| Formula | Space group | Method | Vibrational contribution to the free energy at 1000 K [meV atom⁻¹] |
|---|---|---|---|
| InZn2NaO4 | No. 121 | ML-r²SCAN | -262 |
| BiHf3H11 | No. 30 | ML-r²SCAN | -35 |
| MoCaF6 | No. 148 | ML-r2SCAN+U | -322 |
| Ti8Zr7HfO32 | No. 217 | ML-r²SCAN | -192 |
| SnMgRb2Te4 | No. 121 | ML-r2SCAN+rVV10 | -532 |
| ZnMoP2 | No. 194 | ML-r²SCAN | -303 |
| Al4CdAs4Se | No. 160 | ML-r²SCAN | -351 |
| Al3Rb4Ge3O12I | No. 218 | ML-r²SCAN | -265 |
| Y2Fe2Si2C | C2/m | ML-r²SCAN | -269 |
| Mg2In2SeS4 | P-3m1 | ML-r2SCAN+rVV10 | -365 |
| SrYCuSe3 | P1 | ML-r²SCAN | -457 |
| Ca11Si10 | No. 139 | ML-r²SCAN | -344 |